Estimated by a model fitted to DFT

Calculations on Sn substituting for Ga next to an extra, interstitial Cr atom in zinc-blende GaAs with ML-HSE06 yield a binding energy for E_F pinned at mid-gap of -0.24 eV.